* Zr3O3N2 (Cmcm): ML-DFT (r2SCAN) phonon contribution to the Helmholtz free energy (T = 298 K) 46 meV atom⁻¹
* Nb3AsV6O24 (R3): ML-DFT (r2SCAN) phonon contribution to the Helmholtz free energy (T = 298 K) 42 meV atom⁻¹
* beta-nickel hydroxide: ML-r2SCAN+rVV10 phonon contribution to the Helmholtz free energy (T = 298 K) 148 meV atom⁻¹
* YAl4Ir4O (I4/mmm): ML-DFT (r2SCAN) phonon contribution to the Helmholtz free energy (T = 298 K) 1 meV atom⁻¹
* Ra2SrMoO6 (R3): ML-r2SCAN+U phonon contribution to the Helmholtz free energy (T = 298 K) 5 meV atom⁻¹
* V3In2SbF30 (P21/m): ML-DFT (r2SCAN) phonon contribution to the Helmholtz free energy (T = 298 K) 20 meV atom⁻¹
* AlIn3Te6 (Cc): ML-r2SCAN+rVV10 phonon contribution to the Helmholtz free energy (T = 298 K) -59 meV atom⁻¹
* GeCN2 (R-3m): ML-DFT (r2SCAN) phonon contribution to the Helmholtz free energy (T = 298 K) 68 meV atom⁻¹
* Rb2TiSi7O17 (P-1): ML-DFT (r2SCAN) phonon contribution to the Helmholtz free energy (T = 298 K) 68 meV atom⁻¹
* Li3B4O6N (Cc): ML-DFT (r2SCAN) phonon contribution to the Helmholtz free energy (T = 298 K) 109 meV atom⁻¹
* LaBiIn2O6 (Imm2): ML-DFT (r2SCAN) phonon contribution to the Helmholtz free energy (T = 298 K) 13 meV atom⁻¹
* La4Cu2O7 (C2/m): ML-DFT (r2SCAN) phonon contribution to the Helmholtz free energy (T = 298 K) 7 meV atom⁻¹
* TlBiP2S6 (P21): ML-r2SCAN+rVV10 phonon contribution to the Helmholtz free energy (T = 298 K) -15 meV atom⁻¹
* Sr2GaAsSe5 (Cmc21): ML-r2SCAN+rVV10 phonon contribution to the Helmholtz free energy (T = 298 K) -43 meV atom⁻¹
* SrY2Al13O24 (P2/c): ML-DFT (r2SCAN) phonon contribution to the Helmholtz free energy (T = 298 K) 65 meV atom⁻¹
* RbScSnBr6 (P312): ML-r2SCAN+rVV10 phonon contribution to the Helmholtz free energy (T = 298 K) -68 meV atom⁻¹
* lanthanum oxide (P-3m1): ML-DFT (r2SCAN) phonon contribution to the Helmholtz free energy (T = 298 K) 7 meV atom⁻¹
* Rb2Be3S4 (Ibam): ML-DFT (r2SCAN) phonon contribution to the Helmholtz free energy (T = 298 K) 12 meV atom⁻¹
* RaSrRe2H18 (P63/mmc): ML-DFT (r2SCAN) phonon contribution to the Helmholtz free energy (T = 298 K) 163 meV atom⁻¹
* Hg2CdSeTe2 (Cmc21): ML-r2SCAN+rVV10 phonon contribution to the Helmholtz free energy (T = 298 K) -81 meV atom⁻¹
* Mg2As2S6 (R-3): ML-r2SCAN+rVV10 phonon contribution to the Helmholtz free energy (T = 298 K) 4 meV atom⁻¹
* SrGa2TiO6 (R-3): ML-DFT (r2SCAN) phonon contribution to the Helmholtz free energy (T = 298 K) 40 meV atom⁻¹
* Mg2Hg2OF6 (P3): ML-DFT (r2SCAN) phonon contribution to the Helmholtz free energy (T = 298 K) 12 meV atom⁻¹
* Fe6CuGe (P4/mmm): ML-DFT (r2SCAN) phonon contribution to the Helmholtz free energy (T = 298 K) -4 meV atom⁻¹